Machine-learning estimates, not calculations

| formula | system | functional | binding energy of the neutral pair [eV] |
|---|---|---|---|
| α-quartz SiO2 | Fe-on-Si substitution paired with Sn substituting for Si at nearest-neighbour distance | estimated HSE06 | 0.18 |